Machine-learning estimates, not calculations

I-4 Ni3P(110) covered by Pa-3 PdAs2(100) by ML-r2SCAN+rVV10 => work of separation per unit area 1.97 J m⁻²